# A fitted model's guesses (not simulated directly)

Calculations on Cs4Sr7BiTe2Br11 (space group Cm) with ML-r2SCAN+rVV10 yield an electron band mass of 0.53 m_e.
Calculations on C10H22Cl4Cu2N2 (space group P21/c) with ML-r2SCAN+rVV10 yield an electron band mass of 2.9 m_e.
Calculations on CePu3Tl4H8I16 (space group Cm) with ML-r2SCAN+rVV10 yield an electron band mass of 28 m_e.
With ML-r2SCAN+rVV10, we obtain for SrCa2PbSe4 (space group P2/m) an electron band mass of 0.40 m_e.
Calculations on Ga4V2O9 (space group P-3c1) with ML-r2SCAN+U yield an electron band mass of 5.1 m_e.
Calculations on Lu2NiHfO6 (space group R3) with ML-r2SCAN+U yield an electron band mass of 14.3 m_e.
With ML-r²SCAN, we obtain for Ba2Zn3Se5 (space group I-4m2) an electron band mass of 0.270 m_e.
Calculations on Ca2FeGaPO3 (space group P4/nmm) with ML-HSE06 yield an electron band mass of 0.63 m_e.
Calculations on ZnMgGeO4 (space group P4122) with ML-r2SCAN+U yield an electron band mass of 0.31 m_e.
Calculations on CrO2Cl2 (space group Fdd2) with ML-r2SCAN+rVV10 yield an electron band mass of 10.5 m_e.
Calculations on Rb2Y2Se3S (space group P3m1) with ML-r2SCAN+rVV10 yield an electron band mass of 0.56 m_e.
Calculations on K4Mn2O7 (space group Aea2) with ML-r2SCAN+U yield an electron band mass of 10.3 m_e.